glassy Ge26Si8Te50Se16
functional: an ML model of a learned potential
density: 4.8 g/cc

Pnma PdGe(011) on P-4m2 InGaAs2(112) [zincblende (110)]
functional: ML-r²SCAN+rVV10
remark: this method failed a lab check
W_sep: 1.1 J/m^2

Si0.125Ge0.875/GaP on Si0.25Ge0.75(001)
functional: ML-HSE06+SOC
remark: this method failed a lab check
valence-band edge of Si0.125Ge0.875 above that of GaP: 0.7 eV

BaF7GaZn (P2/c), T = 300 K
functional: ML-DFT-r2SCAN
isotopically pure lattice thermal conductivity: 1.5 W/m-K

Co2O11Zn2Zr4 (P1)
functional: ML-DFT-r2SCAN
ε(0): 20

KNb3Np2O16Tl5 (P2_12_12_1)
functional: ML-DFT-r2SCAN
me*: 13 m_e

Nb3Pt–a-ZrO2 interface
functional: ML-DFT-r2SCAN
remark: a learned potential made the glass; this method failed a lab check
Φm,eff: 4.0 eV

hafnium in nickel at 750 K
functional: ML-DFT-r2SCAN
Gibbs energy of GB segregation: -0.9 eV

Dy3Mg5Pd5Pu2Zn5 (P1)
functional: ML-DFT-r2SCAN
electron-phonon resistivity at 300 K: 87 μΩ-cm

amorphous SiO2/HfO2 stack with an oxide layer whose cations are 75% niobium and 25% tungsten
functional: ML-DFT-r2SCAN
remark: a learned potential made the glass; this method failed a lab check; the HfO2 is largely crystalline
ΔVT: -0.23 V

Fe8Sb2O15 (R32)
functional: ML-r²SCAN+U+rVV10
modulus of elasticity in shear: 25 GPa

CuLuS2 (Pnma)
functional: ML-r²SCAN+rVV10
modulus of elasticity in shear: 37 GPa

palladium thiophosphate (P-3m1), neodymium at the palladium position
functional: ML-DD-RSH-CAM
remark: further charges may be stable; 4f levels left out
(0/1+) thermodynamic transition level above the valence band edge: 2.4 eV

AgAl2LaPd(101) (P4/nmm)
functional: ML-DFT-r2SCAN
E_vac − EF: 3.0 eV

1L-ZrS3/Ir(110)
functional: ML-r²SCAN+rVV10
rigid work of separation: 3.4 J/m^2

glassy Sb42P11Se47
functional: ML-r²SCAN+rVV10
remark: a learned potential made the glass
tensile modulus: 22 GPa

cadmium orthogermanate (I4/mmm)
functional: ML-r²SCAN0
ε(0): 19

amorphous Ta73Si20Al7 oxynitride with 50% N
functional: ML-DFT-r2SCAN
remark: a learned potential made the glass
static dielectric constant: 20

AgInLi2 (F-43m)
functional: ML-DFT-r2SCAN
compression modulus: 48 GPa

Al3Ba4Na3Sb2Te13 (Pnma), T = 300 K
functional: ML-r²SCAN+rVV10
isotopically pure lattice thermal conductivity: 0.4 W/m-K

As6Sn2Sr5 (Pbam), tin self-interstitial
functional: ML-DFT-HSE06
remark: further charges may be stable
(1-/0) thermodynamic transition level above the valence band edge: 0.6 eV

1L-SnSe/Sn(101)
functional: ML-r²SCAN+rVV10
rigid work of separation: 0.5 J/m^2

Co3V2O8 (Cmce), Co migration by the vacancy mechanism, charge: 2, path: the easiest
functional: ML-HSE06 on a learned potential's paths
migration energy: 1.0 eV

Li4O16Ru3Ti3V2 (Cm)
functional: ML-DFT-r2SCAN
predicted E_gap: 0.2 eV